Compound  Space group  Functional  Saturation magnetic polarisation Js [T]
Zr9Fe2Li  P4/mmm  ML-r2SCAN meta-GGA  0.004